the In0.6875Al0.0625Ga0.25P/InAlP (In content 62.5%) interface, (001) orientation, at the in-plane lattice constant of Si was studied in ML-HSE06 + SOC (remark: this method failed a lab check), where its VBM of In0.6875Al0.0625Ga0.25P relative to In0.625Al0.375P equals 0.18 eV.

MgAg6Ge2Br8Cl4 (Fdd2) was studied in ML-hybrid DFT (HSE06), where its predicted VBM–CBM gap equals 2.71 eV.